Machine-learning estimates, not calculations

- cubic yttrium oxide, defect pair of Y-site K and Y-site Mn: ML-predicted HSE06 hybrid DFT association energy (positive = bound) for Fermi level in the middle of the gap 0.23 eV
- corundum (aluminum oxide), I–H defect pair (I_O–H_i): ML-predicted HSE06 hybrid DFT association energy (positive = bound) for I_O (q = -1) + H_i (q = -1) -> (I_O–H_i) (q = -2) 0.2 eV